Estimated by a model fitted to DFT

crystal; method; remark; work of separation [J m⁻²]
P63/mmc C(0001) on I4/mmm Y2BiO2(101); ML-r²SCAN+rVV10; -; 0.5
interface between Sc(0001) and Zr-terminated CaZrO3(010); ML-r²SCAN+rVV10; this method failed a lab check: a work of adhesion's change between two substrates; 2
monoclinic Sr2Ru3O10(100) on tetragonal CuAu(101); ML-r²SCAN+rVV10; -; 1.1
rhombohedral RbTmS2(0001) on orthorhombic Cs2S3(110); ML-r²SCAN+rVV10; -; 0.5
Ce(001) on PtCoO2(01−12) (delafossite structure); ML-r²SCAN+rVV10; this method has passed no lab check, and failed one on pairs that react; 3.9
cubic PtAl(111) on cubic ZnS(111)A; ML-r²SCAN+rVV10; this method failed a lab check: work of separation; 1.4
half-Heusler HoNiSb(110) on hexagonal InN(11-20); ML-r²SCAN+rVV10; -; 1.9
hexagonal Ti2GaC(0001) on cubic MgAl2O4(111); ML-r²SCAN+rVV10; this method failed a lab check: work of separation; 2.7
fcc Rh(100) on monoclinic SrNb2O6(101); ML-r²SCAN+rVV10; this method failed a lab check: work of separation; 1.5
interface between RuAl(110) and ZrSiO4(101); ML-r²SCAN+rVV10; this method failed a lab check: a work of adhesion's change between two substrates; 1.4
fcc Pd(100) on tetragonal MoO2(100); ML-r²SCAN+rVV10; -; 1.6
bcc Mo(100) on α2-Ti3Al(10-10); ML-r²SCAN+rVV10; -; 4.8
interface between Sb(0001) and TiO2-terminated BaTiO3(001); ML-r²SCAN+rVV10; this method failed a lab check: a work of adhesion's change between two substrates; 0.4
P63/mcm Sc5Si3(0001) on P63/mmc La(0001); ML-r²SCAN+rVV10; -; 2.5
hexagonal SrCuAs(0001) on rock-salt MgO(100); ML-r²SCAN+rVV10; -; 0.4
P4mm PbTiO3(100) on I4/mmm Sm2O2Te(102); ML-r²SCAN+rVV10; -; 1.7
hexagonal WC(10-10) on PbFCl-type LaSF(001); ML-r²SCAN+rVV10; this method failed a lab check: work of separation; 1.3
Fm-3m YH2(111) on P6/mmm TiB2(0001); ML-r²SCAN+rVV10; -; 3.2
MAX-phase Ti2GaN(10-11) on tetragonal Hf2Si(001); ML-r²SCAN+rVV10; -; 3.2
tetragonal FePd(101) on cubic NiMnSb(100); ML-r²SCAN+rVV10; -; 3.1
P-3m1 Zr5Te6(11-20) on R-3m KDyS2(0001); ML-r²SCAN+rVV10; this method failed a lab check: work of separation; 0.3
monoclinic TaS3(10-1) on cubic CeO2(111); ML-r²SCAN+rVV10; this method failed a lab check: work of separation; 0.4
cubic Li2AgSb(100) on orthorhombic SrSi6N8(100); ML-r²SCAN+rVV10; -; 1.4
I4/mmm ZrAl3(001) on R-3m CdCl2(0001); ML-r²SCAN+rVV10; this method failed a lab check: work of separation; 0.3
hexagonal InGaO3(0001) on rhombohedral InF3(01-12); ML-r²SCAN+rVV10; -; 1.4
monoclinic Ni3Sn4(001) on β′-TaRu(110); ML-r²SCAN+rVV10; -; 3.3
fcc Au(110) on cubic V3Sb(100); ML-r²SCAN+rVV10; -; 3.3
interface between TiAl(101) and B-terminated MgB2(10−14); ML-r²SCAN+rVV10; this method has passed no lab check, and failed one on pairs that react; 2.6
cubic YPo(100) on orthorhombic BaTiO3(100); ML-r²SCAN+rVV10; this method failed a lab check: work of separation; 1.4
trigonal Ti3O(0001) on hexagonal WSe2(0001); ML-r²SCAN+rVV10; this method failed a lab check: work of separation; 1.5
cubic SrSe(100) on monoclinic Ba2Bi2O5(100); ML-r²SCAN+rVV10; -; 0.5
monoclinic ZnAs2(100) on cubic SrO(100); ML-r²SCAN+rVV10; -; 0.4